Machine-learning estimates (not calculations):

We ran ML-r²SCAN on Sr5In2P6 [Pbam] and found that its B_0 is 50.3 GPa. We ran ML-r2SCAN+rVV10 with HSE06 band edges on Pm-3m HoHg(110) on P63/m Sr3GaN3(0001) (remark: this method failed a lab check; 4f levels left out) and found that its Φ_Bn is -0.52 eV.